# Learned estimates of DFT results (not calculations)

| compound | symmetry | method | mean longitudinal optical phonon energy [meV] |
|---|---|---|---|
| cubic Y$_{2}$GeSe$_{4}$ | Fd-3m | ML-r²SCAN+rVV10 and r²SCAN | 25.7 |
| monoclinic V$_{9}$Bi$_{6}$Sb$_{6}$Ru$_{4}$Pt$_{8}$ | Cc | ML-DFT-r2SCAN | 26.0 |